Surrogate-model predictions

[estimated r²SCAN+rVV10] P6/mmm TaB2(10-12) on Fm-3m SnF3(100) (remark: this method failed a lab check: work of separation): work of separation = 2.63 J/m²
[estimated r²SCAN+rVV10] hexagonal NbN (10-12) deposited on body-centered tetragonal In (110): work of separation = 2.66 J/m²
[estimated r²SCAN+rVV10] Fd-3m HfW2(100) on I-43d Y2C3(100): work of separation = 3.6 J/m²
[estimated r²SCAN+rVV10] tetragonal MoSi2 (110) deposited on cubic ScSe (100): work of separation = 1.94 J/m²
[estimated r²SCAN+rVV10] tetragonal NbTe4 (111) deposited on orthorhombic PbBr2 (001) (remark: this method failed a lab check: work of separation): work of separation = 0.27 J/m²
[estimated r²SCAN+rVV10] Pm-3m LaCd(100) on P63/mmc Ti2InN(0001): work of separation = 2.77 J/m²
[estimated r²SCAN+rVV10] hexagonal SrIn2P2 (0001) deposited on cubic SiGe (110): work of separation = 2.04 J/m²
[estimated r²SCAN+rVV10] cubic V3Ge (110) deposited on tetragonal Co2B (101): work of separation = 5.73 J/m²
[estimated r²SCAN+rVV10] cubic CsHgF3 (100) deposited on cubic FeSi (100): work of separation = 1.93 J/m²
[estimated r²SCAN+rVV10] tetragonal SrTiN2 (001) deposited on orthorhombic InSbS3 (001): work of separation = 0.71 J/m²
[estimated r²SCAN+rVV10] monoclinic Ni3Sn4 (001) deposited on cubic BaNbO3 (100): work of separation = 1.63 J/m²
[estimated r²SCAN+rVV10] cubic TiW (111) [bcc (111)] deposited on tetragonal CoGa3 (111): work of separation = 4.09 J/m²
[estimated r²SCAN+rVV10] orthorhombic Nb2C (100) deposited on rock-salt NdTe (100): work of separation = 2.01 J/m²
[estimated r²SCAN+rVV10] Pnma LaGaO3(100) on Fm-3m Na2O(110): work of separation = 1.66 J/m²
[estimated r²SCAN+rVV10] NaTl-type LiGa (100) deposited on orthorhombic V3B4 (110): work of separation = 2.75 J/m²
[estimated r²SCAN+rVV10] hexagonal Cr2AlC (0001) deposited on orthorhombic OsP2 (001) (remark: this method failed a lab check: work of separation): work of separation = 4.75 J/m²
[estimated r²SCAN+rVV10] CrB-type NiB (010) deposited on cubic TbHg (100): work of separation = 3.21 J/m²
[estimated r²SCAN+rVV10] tetragonal Ni2B (211) deposited on fcc Ag (100): work of separation = 2.64 J/m²
[estimated r²SCAN+rVV10] cubic SrPd2 (110) deposited on tetragonal Si3Ge (110) [diamond structure (100)] (remark: this method failed a lab check: work of separation): work of separation = 2.85 J/m²
[estimated r²SCAN+rVV10] Ba (110)/WC-terminated W2C (110) (ζ-Fe2N structure) interface (remark: this method has passed no lab check, and failed one on pairs that react): work of separation = 2.2 J/m²
[estimated r²SCAN+rVV10] C15 ScNi2 (111) deposited on tetragonal ZrSiS (001): work of separation = 2 J/m²
[estimated r²SCAN+rVV10] Cmcm CaAg(001) on P63/mmc Nb2AlC(0001): work of separation = 2.47 J/m²
[estimated r²SCAN+rVV10] C15 YRh2 (111) deposited on rhombohedral RbTmS2 (0001) (remark: this method failed a lab check: work of separation): work of separation = 0.42 J/m²
[estimated r²SCAN+rVV10] Cu3Au (111)/TiC (001) (rock salt structure) interface (remark: this method has passed no lab check, and failed one on pairs that react): work of separation = 2.14 J/m²